Estimates from a network trained on simulations for materials that may not exist (not simulated directly):

| Crystal | Space group | System | Theory | Migration energy barrier [eV] |
|---|---|---|---|---|
| Rb8Si2SnGeSe6S6 | P21 | Sn migration by the vacancy mechanism, charge: 2, path: the easiest | ML-HSE06 on a learned potential's paths | 0.99 |
| Al3BO6 | P-1 | O migration by the vacancy mechanism, charge: 2, path: the easiest | ML-HSE06 on a learned potential's paths | 1.38 |
| orthorhombic Mn1 S3 Sr2 | Pnma | migration of the Mn interstitial, ion charge: 2, path: the easiest | ML-r²SCAN on a learned potential's paths | 0.92 |
| cubic Sn1 Ta3 Ti1 Tl4 | Fm-3m | migration of the Ta interstitial, path: the easiest | ML-r²SCAN on a learned potential's paths | 0.84 |
| orthorhombic N2 O3 Zr3 | Cmc2_1 | O diffusion via vacancies, ion charge: -2, path: the easiest | ML-r²SCAN on a learned potential's paths | 1.11 |
| cubic gold | Fm-3m | migration of the Au interstitial, path: the easiest | ML-r²SCAN on a learned potential's paths | 0.13 |
| monoclinic C2 F5 La1 N4 Sr3 | Cm | F diffusion via vacancies, ion charge: -1, path: the easiest | ML-r²SCAN on a learned potential's paths | 0.65 |
| hexagonal Ba1 N2 W1 | P6_3mc | migration of the Ba interstitial, path: the easiest | ML-r²SCAN on a learned potential's paths | 0.63 |
| hexagonal Ba2 Hf1 Mg1 S5 | P6_1 | migration of the Ba interstitial, ion charge: 1, path: the easiest | ML-HSE06 on a learned potential's paths | 0.90 |
| trigonal H2 K6 Pd1 | P-3m1 | Pd diffusion via vacancies, path: the easiest | ML-r²SCAN on a learned potential's paths | 1.11 |
| hexagonal Cu3 In1 | P6_3/mmc | Cu diffusion via vacancies, path: the easiest | ML-r²SCAN on a learned potential's paths | 0.61 |
| wurtzite-derived Zn3WN4 | - | migration of the Zn interstitial, ion charge: 2, path: the easiest | ML-HSE06 on a learned potential's paths | 0.27 |
| PbSnTe2 | R-3m | Sn migration by the vacancy mechanism, charge: 2, path: the easiest | ML-HSE06 on a learned potential's paths | 1.39 |
| Pb3RuO8 | C2/m | O migration by the vacancy mechanism, path: the easiest | ML-r²SCAN on a learned potential's paths | 0.90 |
| monoclinic Ga4 Ge1 O8 | Cm | O diffusion via vacancies, ion charge: 2, path: the easiest | ML-r²SCAN on a learned potential's paths | 1.25 |
| orthorhombic Ba2 Rb1 S5 U1 | Immm | migration of the S interstitial, path: the easiest | ML-r²SCAN on a learned potential's paths | 0.65 |
| rhombohedral Au15 Ca2 Er2 | R-3m | Au diffusion via vacancies, path: the easiest | ML-r²SCAN on a learned potential's paths | 0.48 |
| monoclinic Ca1 O6 Te1 Zn2 | C2/c | Ca diffusion via vacancies, ion charge: 2, path: the easiest | ML-r²SCAN on a learned potential's paths | 1.70 |
| monoclinic C2 Si1 Zr3 | C2/m | migration of the Zr interstitial, path: the easiest | ML-r²SCAN on a learned potential's paths | 1.36 |
| tetragonal Ba3 F9 K1 Mn1 | P4_2/mnm | F diffusion via vacancies, ion charge: -1, path: the easiest | ML-r²SCAN on a learned potential's paths | 0.33 |
| tetragonal Hf1 Ir1 Ni1 Zn1 | I-4m2 | Hf diffusion via vacancies, path: the easiest | ML-r²SCAN on a learned potential's paths | 2.20 |
| monoclinic boron bismuthide | C2/m | B diffusion via vacancies, path: the easiest | ML-r²SCAN on a learned potential's paths | 1.28 |
| W2N | P63/mmc | N migration by the vacancy mechanism, path: the easiest | ML-r²SCAN on a learned potential's paths | 2.89 |
| monoclinic In1 N5 Si3 | Cc | Si diffusion via vacancies, ion charge: 1, path: the easiest | ML-r²SCAN on a learned potential's paths | 2.68 |
| tetragonal Ca3 Ga2 O6 | I4/mmm | Ca diffusion via vacancies, ion charge: 2, path: the easiest | ML-HSE06 on a learned potential's paths | 0.67 |
| RbErS2 | P63/mmc | Rb migration by the vacancy mechanism, charge: 1, path: the easiest | ML-HSE06 on a learned potential's paths | 0.53 |
| tetragonal Re1 S8 Ta1 W2 | P4_122 | migration of the S interstitial, path: the easiest | ML-HSE06 on a learned potential's paths | 0.39 |
| monoclinic Cs2 La1 S4 U1 | P2/m | migration of the Cs interstitial, path: the easiest | ML-r²SCAN+rVV10 on a learned potential's paths | 0.38 |
| cubic tin(IV) oxide | Im-3 | O diffusion via vacancies, ion charge: -2, path: the easiest | ML-r²SCAN on a learned potential's paths | 1.03 |
| TiCd4Ge3O12 | R3m | O migration by the vacancy mechanism, charge: -2, path: the easiest | ML-r²SCAN on a learned potential's paths | 0.87 |
| hexagonal Cu2 Ge3 Ni10 | P6_3/mmc | migration of the Ge interstitial, path: the easiest | ML-r²SCAN on a learned potential's paths | 0.90 |
| rhombohedral Br8 Mn3 Ni1 | R-3m | migration of the Ni interstitial, ion charge: 2, path: the easiest | ML-r²SCAN+U+rVV10 on a learned potential's paths | 0.95 |